Approximate values from a learned model for known or invented materials (not first-principles results):

GaPdZr(0 0 1) slab (Pnma, No. 62) | ML-r2SCAN | E_vac − EF 4.2 eV
MgZrP(1 0 0) slab (Pnma, No. 62) | an ML model of the study of adsorption in HSE06 (starting from r2SCAN's structures) | DFT-HSE06 adsorption energy of atomic hydrogen -1.0 eV